Machine-learning estimates, not calculations

Formula & Space group & Case & Method & Remark & Result \\
\hline
hexagonal La2O3 & P-3m1 & Mg_La-Si_La pair & ML-estimated HSE06 & shallow levels aren't counted & energy of the +2/0 transition above the valence band top 0.83 eV \\
zircon-type HfSiO4 & I4_1/amd & migration of the vanadium interstitial, neutral charge state & surrogate r2SCAN meta-GGA & - & migration barrier 0.9 eV \\
zinc-blende GaAs & F-43m & Ba_Ga-V_As complex & ML-predicted HSE06 & shallow levels aren't counted & 0/-2 level, VBM-referenced 1.12 eV \\
rutile TiO2 & - & complex of Lu replacing a Ti atom and substitutional Nb on the Ti sublattice & ML-predicted HSE06 & shallow levels aren't counted & thermodynamic 0/-1 level above the valence band 3.16 eV \\